Surrogate-model predictions

orthorhombic Cr<sub>3</sub>C<sub>2</sub>(100)/hexagonal ScB<sub>2</sub>(0001) junction by ML-predicted r2SCAN+rVV10 → work of interfacial separation 5.83 J m-2
rhombohedral NaScO<sub>2</sub>(10-14)/monoclinic LuNbO<sub>4</sub>(110) junction by ML-predicted r2SCAN+rVV10 → work of interfacial separation 1.1 J m-2
TiO<sub>2</sub>(001) (anatase type) covered by CuPd(110) by ML-predicted r2SCAN+rVV10 (remark: this method failed a lab check: a work of adhesion's change between two substrates) → work of separation (WoS) 1.18 J m-2
cubic Nb<sub>3</sub>Pt(110)/rhombohedral AlF<sub>3</sub>(01-12) junction by ML-predicted r2SCAN+rVV10 (remark: this method failed a lab check: work of separation) → work of interfacial separation 0.97 J m-2
orthorhombic BaTiO<sub>3</sub>(010)/orthorhombic HfGeTe<sub>4</sub>(010) junction by ML-predicted r2SCAN+rVV10 → work of interfacial separation 0.34 J m-2
Sr-terminated orthorhombic perovskite-structured SrSnO<sub>3</sub>(010) covered by Mo(110) by ML-predicted r2SCAN+rVV10 (remark: this method failed a lab check: a work of adhesion's change between two substrates) → work of separation (WoS) 1.25 J m-2
cubic YSe(100)/trigonal Hf<sub>2</sub>N<sub>2</sub>S(01-11) junction by ML-predicted r2SCAN+rVV10 (remark: this method failed a lab check: work of separation) → work of interfacial separation 0.76 J m-2
cubic BaMoO<sub>3</sub>(110)/tetragonal Ti<sub>5</sub>Se<sub>4</sub>(100) junction by ML-predicted r2SCAN+rVV10 → work of interfacial separation 1.23 J m-2
hexagonal LaZn<sub>5</sub>(10-10)/cubic Ir(100) junction by ML-predicted r2SCAN+rVV10 → work of interfacial separation 4.79 J m-2
P6/mmm YSi2(10-10) on I-43d Y2C3(110) by ML-predicted r2SCAN+rVV10 → work of interfacial separation 2 J m-2
cubic CoGa(110)/cubic Ge(110) junction by ML-predicted r2SCAN+rVV10 (remark: this method failed a lab check: work of separation) → work of interfacial separation 2.19 J m-2
body-centered tetragonal In(110)/ε-Cu<sub>15</sub>Si<sub>4</sub>(100) junction by ML-predicted r2SCAN+rVV10 → work of interfacial separation 1.94 J m-2
CsCl-type ThTe(111)/cubic LaMg<sub>2</sub>(111) junction by ML-predicted r2SCAN+rVV10 → work of interfacial separation 1.71 J m-2
α-V<sub>3</sub>S(110)/hexagonal LaZn<sub>5</sub>(10-10) junction by ML-predicted r2SCAN+rVV10 → work of interfacial separation 2.19 J m-2
cubic GaAs(110)/rock-salt NiO(100) junction by ML-predicted r2SCAN+rVV10 → work of interfacial separation 0.7 J m-2
cubic ScSe(100)/tetragonal AgGaSe<sub>2</sub>(101) junction by ML-predicted r2SCAN+rVV10 (remark: this method failed a lab check: work of separation) → work of interfacial separation 0.85 J m-2
I41/amd YSi2(101) on F-43m SiC(100) by ML-predicted r2SCAN+rVV10 (remark: this method failed a lab check: work of separation) → work of interfacial separation 4.02 J m-2
rhombohedral Ni<sub>3</sub>S<sub>2</sub>(01-12)/cubic Rb<sub>2</sub>Se(111) junction by ML-predicted r2SCAN+rVV10 (remark: this method failed a lab check: work of separation) → work of interfacial separation 0.76 J m-2
hexagonal Ti(10-10)/tetragonal LuPO<sub>4</sub>(100) junction by ML-predicted r2SCAN+rVV10 (remark: this method failed a lab check: work of separation) → work of interfacial separation 1.49 J m-2
cubic BaSe(100)/orthorhombic TlF(100) junction by ML-predicted r2SCAN+rVV10 → work of interfacial separation 0.32 J m-2
I4/mcm W2B(101) on Fm-3m LaMg3(110) by ML-predicted r2SCAN+rVV10 → work of interfacial separation 3.03 J m-2
hexagonal ZrB<sub>2</sub>(10-11)/rhombohedral PdCoO<sub>2</sub>(0001) junction by ML-predicted r2SCAN+rVV10 → work of interfacial separation 4.78 J m-2
CaCu5-type YCo<sub>5</sub>(11-21)/cubic Ge(100) junction by ML-predicted r2SCAN+rVV10 (remark: this method failed a lab check: work of separation) → work of interfacial separation 2.82 J m-2
orthorhombic PtSi(011)/fcc Pb(100) junction by ML-predicted r2SCAN+rVV10 → work of interfacial separation 1.34 J m-2
tetragonal Zr<sub>5</sub>Te<sub>4</sub>(110)/cubic HoTl(110) junction by ML-predicted r2SCAN+rVV10 → work of interfacial separation 1.32 J m-2
orthorhombic Ir<sub>2</sub>Si(001)/hexagonal V<sub>2</sub>AlC(10-10) junction by ML-predicted r2SCAN+rVV10 → work of interfacial separation 2.87 J m-2
vacancy-ordered double perovskite Cs<sub>2</sub>ZrCl<sub>6</sub>(111)/hexagonal BN(0001) junction by ML-predicted r2SCAN+rVV10 → work of interfacial separation 0.27 J m-2
hexagonal TaS<sub>2</sub>(0001)/cubic Co<sub>2</sub>MnSi(110) junction by ML-predicted r2SCAN+rVV10 → work of interfacial separation 1.54 J m-2
P-1 CaGe2O5(10-1) on R-3m SrCeN2(10-14) by ML-predicted r2SCAN+rVV10 → work of interfacial separation 1.53 J m-2
orthorhombic MgTe<sub>2</sub>O<sub>5</sub>(001)/tetragonal LiOH(001) junction by ML-predicted r2SCAN+rVV10 → work of interfacial separation 0.21 J m-2
body-centered tetragonal In(101)/cubic RuAl(110) junction by ML-predicted r2SCAN+rVV10 → work of interfacial separation 2.79 J m-2
hexagonal Cd(10-10)/trigonal Ti<sub>3</sub>O(10-10) junction by ML-predicted r2SCAN+rVV10 → work of interfacial separation 2.44 J m-2